Formula & Symmetry & Case & Theory & Remark & Ionisation energy [eV] \\
\hline
orthorhombic CoMnF₅ (201) & Pnma, #62 & - & ML-r²SCAN+U & - & 7.05 \\
monoclinic C₇H₄N₃OTl (011) & P2₁/c, #14 & - & ML-r²SCAN+rVV10 & - & 5.42 \\
trigonal NdGeTaO₆ (112̄3) & P312, #149 & - & ML-DFT (r2SCAN) & 4f levels left out & 7.03 \\
CaCl2 & P63/mmc & (0001) surface & ML-r²SCAN+D4 & - & 8.21 \\
orthorhombic TiHfZnO₅ (011) & Pmma, #51 & - & ML-DFT (r2SCAN) & - & 6.78 \\
Ho3NS3 & Pnma & (100) surface & ML-r²SCAN+D4 & 4f levels left out & 5.38 \\
Rb2NiO2 & Ibam & (010) surface & ML-r²SCAN+rVV10 & - & 1.95 \\
rhombohedral HeB₁₂ (0001) & R3̄m, #166 & - & ML-DFT (r2SCAN) & - & 4.80 \\
tetragonal Mg₄TeSe₂S (114) & P4̄m2, #115 & - & ML-DFT (r2SCAN) & - & 5.97 \\
cubic YAgCs₂F₆ (110) & Fm3̄m, #225 & - & ML-DFT (r2SCAN) & - & 6.01 \\
LiWP2O7 & C2 & (11-1) surface & ML-r²SCAN+U & - & 5.46 \\
triclinic VCoCsF₆ (101) & P1̄, #2 & - & ML-r²SCAN+U & - & 4.56 \\
monoclinic SnZnLi₂S₄ (010) & Cc, #9 & - & ML-r²SCAN+rVV10 & - & 6.41 \\
orthorhombic SnBrF (001) & Pnma, #62 & - & ML-DFT (r2SCAN) & - & 6.57 \\
triclinic WSi₃O₈ (001) & P1̄, #2 & - & ML-r²SCAN+rVV10 & - & 5.55 \\
orthorhombic C₄H₂BrIN₂ (010) & Pnma, #62 & - & ML-DFT (r2SCAN) & - & 6.16 \\
orthorhombic HfTlLi₃Se₄ (011) & Pnma, #62 & - & ML-r²SCAN+rVV10 & - & 5.27 \\
rhombohedral VNaO₃ (0001) & R3̄, #148 & - & ML-r²SCAN+rVV10 & - & 5.13 \\
monoclinic NbTa₂YO₆ (010) & Cm, #8 & - & ML-DFT (r2SCAN) & - & 3.23 \\
tetragonal Cu₂AgAsS₄ (102) & I4̄, #82 & - & ML-DFT (r2SCAN) & - & 5.44 \\
orthorhombic Sb₂Se₅ (210) & Pnnm, #58 & - & ML-DFT (r2SCAN) & - & 5.48 \\
rhombohedral AgSbO₃ (101̄0) & R3̄, #148 & - & ML-DFT (r2SCAN) & - & 6.28 \\
triclinic C₂₈H₁₈N₆ (001) & P1̄, #2 & - & ML-DFT (r2SCAN) & - & 5.19 \\
orthorhombic TaAgCs₂S₄ (001) & Fddd, #70 & - & ML-r²SCAN+rVV10 & - & 4.76 \\